Crystal, Symmetry, Theory, Remark, Highest zone-center phonon frequency [cm⁻¹]
zirconium oxysulfide (ZrOS), No. 198, ML-DFT (r2SCAN), without LO-TO splitting, 575
Sr2Zn2Cd2P3O14, No. 15, ML-r²SCANh, without LO-TO splitting, 1071